# Predictions of a model fitted to DFT for known or invented materials

ML-r²SCAN gives Ba2CaGe4O24SeSi5 (space group P1) a highest phonon frequency ω_max of 1103 cm^-1.
ML-r²SCAN predicts that F5KPdRb2 (space group P4/mbm) has a highest phonon frequency ω_max of 558 cm^-1.
ML-r²SCAN+U gives gillespite-type BaCrO10Si4 a highest phonon frequency ω_max of 1276 cm^-1.
ML-r²SCAN gives Ag2Cr2O7Sm (space group I41/a) a highest phonon frequency ω_max of 818 cm^-1.
ML-r²SCAN+U+rVV10 gives B2Br9Cs3 (space group P63/mmc) a highest phonon frequency ω_max of 658 cm^-1.
ML-r²SCAN predicts that F6Li2Mn (space group P42/mnm) has a highest phonon frequency ω_max of 710 cm^-1.
ML-r²SCAN+U gives FO3Zn2 (space group Amm2) a highest phonon frequency ω_max of 991 cm^-1.
ML-r²SCAN+rVV10 predicts that GeLaP2 (space group P1) has a highest phonon frequency ω_max of 407 cm^-1.